Machine-learning estimates, not calculations

Within estimated hybrid DFT (HSE06), Lu on Hf's site next to a vacancy of Hf in monoclinic HfO2 (space group P21/c) (remark: shallow levels aren't counted) is found to have a transition level above valence band (0/-1) of 1.1 eV.